Values estimated by a neural network for known or invented materials (not first-principles results):

We ran ML-r²SCAN+U on Ga6Hg3S8O4 [Pmn21] and found that its E_form is -1.01 eV atom⁻¹.
When CrFeNi30Sb8 [P1] is calculated with ML-DFT (r2SCAN), the incompressibility is 181 GPa.
When Sr6MgHf(BO3)6 [R-3] is calculated with ML-DFT (r2SCAN), the hole mass is 12.1 m_e.
We ran ML-r²SCAN+rVV10 with HSE06 band edges on the orthorhombic Cu2HgSiS4(010)/rhombohedral KLuS2(0001) interface and found that its VBM of Cu2HgSiS4 relative to KLuS2 is -1.53 eV.